Estimates, from a fitted model

# ML-estimated band gap [eV]; ML-estimated Debye temperature [K]; ML-estimated melting temperature [K]; ML-estimated atomic volume Ω [Å³]
BaZrS0.61Se2.39 | 1.4, 231, 1675, 27.2
LiAlCd2O4 | 3.5, 390, 1745, 12.48
Cu2SnTe0.8S2.2 | 1.0, 250, 1001, 22.0
Mg0.07Ni0.93O | 3.8, 611, 2094, 9.17
Ba2Sb2Si2O3 | 1.6, 235, 1383, 23.5
Si0.8Ge0.2O2 | 7.3, 522, 1355, 12.75
In3IO4 | 2.5, 279, 1709, 16.77
K2Cd3B16O28 | 4.5, 524, 1235, 10.85
cubic Ge2Pb4Br3 (Pa-3, #205) | 1.3, 133, 608, 30.8
CsMnAs3S6 | 2.0, 188, 812, 25.7
Ca1.9Sr0.1Sb2O7 | 4.6, 562, 1887, 12.50
Nd1.94Pr0.06HgS4 | 2.1, 222, 1577, 24.2
O0.02Si0.98 | 1.0, 591, 1473, 19.93
RbLi5P2S8 | 3.6, 295, 983, 21.0
Ag6PS4.75O0.25Br | 2.0, 162, 934, 21.1
Na4SrSe3 | 3.0, 261, 1373, 26.6